Estimates for ideal, clean interfaces

According to estimated r²SCAN+rVV10, the fcc Cu (100)/rhombohedral Ti₂O₃ (011̄2) interface has a separation work of 1.54 J/m2.
According to estimated r²SCAN+rVV10, the cubic V₃Sn (100)/orthorhombic Sr₂Ge (100) interface (remark: this method failed a lab check: work of separation) has a separation work of 1.68 J/m2.
At the estimated r²SCAN+rVV10 level, the fcc Co (111)/cubic PbS (100) interface (remark: this method failed a lab check: work of separation) shows a separation work of 1.86 J/m2.
According to estimated r²SCAN+rVV10, R-3m PtCoO2(0001) on P4/mmm Ca3BN3(110) (remark: this method failed a lab check: work of separation) has a separation work of 3.06 J/m2.
At the estimated r²SCAN+rVV10 level, the γ′-Cu₃Al (100)/cubic PtSn₂ (111) interface shows a separation work of 1.72 J/m2.
At the estimated r²SCAN+rVV10 level, the hexagonal ZrB₂ (101̄1)/hexagonal MgTe (101̄0) interface (remark: this method failed a lab check: work of separation) shows a separation work of 1.18 J/m2.
At the estimated r²SCAN+rVV10 level, the tetragonal Ba₂Nb₅O₉ (001)/tetragonal CdSnP₂ (100) interface (remark: this method failed a lab check: work of separation) shows a separation work of 0.87 J/m2.
At the estimated r²SCAN+rVV10 level, a Ni (001)/N-terminated Ti₃AlN (111) stack (remark: this method has passed no lab check, and failed one on pairs that react) shows an ideal work of separation (W_sep) of 4.06 J/m2.
According to estimated r²SCAN+rVV10, the hexagonal TiSe (101̄0)/cubic NaCl (100) interface (remark: this method failed a lab check: work of separation) has a separation work of 0.21 J/m2.
At the estimated r²SCAN+rVV10 level, the tetragonal Co₂B (101)/fcc Au (100) interface shows a separation work of 3.14 J/m2.
At the estimated r²SCAN+rVV10 level, the orthorhombic PtSi (101)/tetragonal MgF₂ (110) interface (remark: this method failed a lab check: work of separation) shows a separation work of 0.57 J/m2.
According to estimated r²SCAN+rVV10, the tetragonal TiAl (101)/cubic LaSe (100) interface has a separation work of 1.55 J/m2.
According to estimated r²SCAN+rVV10, the cubic FeNi₃ (111)/hexagonal V₂AlC (0001) interface has a separation work of 5.45 J/m2.
At the estimated r²SCAN+rVV10 level, the TiSi₂ (001) [Fddd]/tetragonal CuAl₂ (110) interface shows a separation work of 3.05 J/m2.
At the estimated r²SCAN+rVV10 level, the tetragonal CuGaS₂ (101)/tetragonal ZnCN₂ (110) interface shows a separation work of 1.11 J/m2.
According to estimated r²SCAN+rVV10, the CsCl-type NdCd (100)/M-LiTa₃O₈ (110) interface (remark: this method failed a lab check: work of separation) has a separation work of 1.88 J/m2.